| Crystal | Functional | Remark | Threshold voltage shift ΔV_th [V] |
|---|---|---|---|
| amorphous SiO2/HfO2 with an oxide layer of Ge, at 3.6×10¹⁴ cations/cm² | ML-r2SCAN | a learned potential made the glass; this method failed a lab check; the HfO2 is largely crystalline | -0.060 |
| amorphous SiO2/HfO2 with an oxide layer of 75% Ra and 25% Tl | ML-r2SCAN | a learned potential made the glass; this method failed a lab check; the HfO2 is largely crystalline | -1.276 |
| amorphous SiO2/HfO2 with an oxide layer of 50% Ba and 50% La, at 10.9×10¹⁴ cations/cm² | ML-r2SCAN | a learned potential made the glass; this method failed a lab check; the HfO2 is largely crystalline | -1.063 |
| amorphous SiO2/HfO2 with an oxide layer of 75% Lu and 25% Cs | ML-r2SCAN | a learned potential made the glass; this method failed a lab check; the HfO2 is largely crystalline | -0.626 |
| a-SiO2/(B,Pm)O_x/a-HfO2 (B:Pm = 75:25 in the interlayer) | ML-r2SCAN | a learned potential made the glass; this method failed a lab check; the HfO2 is largely crystalline | -0.295 |
| a-SiO2/(P,Sc)O_x/a-HfO2 (P:Sc = 50:50 in the interlayer) | ML-r2SCAN | a learned potential made the glass; this method failed a lab check; the HfO2 is largely crystalline | -0.279 |
| amorphous SiO2/HfO2 with an oxide layer of 50% Ho and 50% Tl | ML-r2SCAN | a learned potential made the glass; this method failed a lab check; the HfO2 is largely crystalline | -0.776 |
| a-SiO2/(Dy,Eu)O_x/a-HfO2 (Dy:Eu = 75:25 in the interlayer) | ML-r2SCAN | a learned potential made the glass; this method failed a lab check; the HfO2 is largely crystalline | -0.406 |
| a-SiO2/(Pr,Ce)O_x/a-HfO2 (Pr:Ce = 75:25 in the interlayer) | ML-r2SCAN | a learned potential made the glass; this method failed a lab check; the HfO2 is largely crystalline | -0.557 |
| a-SiO2/(Tl,Tm)O_x/a-HfO2 (Tl:Tm = 75:25 in the interlayer) | ML-r2SCAN | a learned potential made the glass; this method failed a lab check; the HfO2 is largely crystalline | -0.980 |
| amorphous SiO2/HfO2 with an oxide layer of 50% B and 50% Ra | ML-r2SCAN | a learned potential made the glass; this method failed a lab check; the HfO2 is largely crystalline | -0.931 |
| amorphous SiO2/HfO2 with an oxide layer of 75% Sn and 25% Zr | ML-r2SCAN | a learned potential made the glass; this method failed a lab check; the HfO2 is largely crystalline | -0.057 |
| a-SiO2/(Ba,Sr)O_x/a-HfO2 (Ba:Sr = 75:25 in the interlayer) | ML-r2SCAN | a learned potential made the glass; this method failed a lab check; the HfO2 is largely crystalline | -1.325 |
| a-SiO2/(Sc,Na)O_x/a-HfO2 (Sc:Na = 50:50 in the interlayer) | ML-r2SCAN | a learned potential made the glass; this method failed a lab check; the HfO2 is largely crystalline | -0.963 |
| a-SiO2/(Lu,Zr)O_x/a-HfO2 (Lu:Zr = 50:50 in the interlayer) | ML-r2SCAN | a learned potential made the glass; this method failed a lab check; the HfO2 is largely crystalline | -0.143 |
| a-SiO2/(V,Lu)O_x/a-HfO2 (V:Lu = 75:25 in the interlayer) | ML-r2SCAN | a learned potential made the glass; this method failed a lab check; the HfO2 is largely crystalline | -0.147 |
| a-SiO2/(Gd,La)O_x/a-HfO2 (Gd:La = 75:25 in the interlayer) | ML-r2SCAN | a learned potential made the glass; this method failed a lab check; the HfO2 is largely crystalline | -0.506 |
| amorphous SiO2/HfO2 with an oxide layer of 75% Ba and 25% Lu | ML-r2SCAN | a learned potential made the glass; this method failed a lab check; the HfO2 is largely crystalline | -1.128 |
| a-SiO2/(Tl,Ti)O_x/a-HfO2 (Tl:Ti = 75:25 in the interlayer) | ML-r2SCAN | a learned potential made the glass; this method failed a lab check; the HfO2 is largely crystalline | -0.995 |
| a-SiO2/(Ga,Sr)O_x/a-HfO2 (Ga:Sr = 50:50 in the interlayer) | ML-r2SCAN | a learned potential made the glass; this method failed a lab check; the HfO2 is largely crystalline | -0.619 |
| a-SiO2/(Nb,Tm)O_x/a-HfO2 (Nb:Tm = 50:50 in the interlayer) | ML-r2SCAN | a learned potential made the glass; this method failed a lab check; the HfO2 is largely crystalline | -0.078 |
| a-SiO2/a-HfO2 (Tm oxide layer, 10.9×10¹⁴ cations cm⁻²) | ML-r2SCAN | a learned potential made the glass; this method failed a lab check; the HfO2 is largely crystalline | -0.244 |
| a-SiO2/(Ba,Sm)O_x/a-HfO2 (Ba:Sm = 75:25 in the interlayer) | ML-r2SCAN | a learned potential made the glass; this method failed a lab check; the HfO2 is largely crystalline | -1.187 |